A fitted model's guesses for known or invented materials:

HfF4 (No. 14) / ML-r2SCAN+rVV10 / E_f -3.92 eV per atom
Li4Ga2O5 (No. 14) / ML-r2SCAN+U / hole effective mass 4.6 m_e
a-Ca0.7Al0.3O1.15 gate dielectric on 1L-MoS2 / ML-r2SCAN with hybrid band edges (remark: a learned potential made the glass; this method failed a lab check) / band offset CBM(Ca0.7Al0.3O1.15) − CBM(MoS2) 3.36 eV
melt-quenched amorphous CoHfGeSi (atomic ratio Co:Hf:Ge:Si = 49:35:10:6) / ML-r2SCAN (remark: a learned potential made the glass; the modulus is about 15% above a fully relaxed glass's) / tensile modulus 136 GPa
CaIr2P2 (P3221) / ML-HSE06 / ε_∞ 25.9
TiPdGe contact to Si (100), with Li segregated at the interface / ML-r2SCAN / γ_int 0.53 J m⁻²
RbReO4 (Pbcn) / ML-r2SCAN / estimated band-gap energy 4.73 eV
amorphous P43La41Pb16 oxide / ML-r2SCAN (remark: a learned potential made the glass) / dielectric constant κ (static) 14.8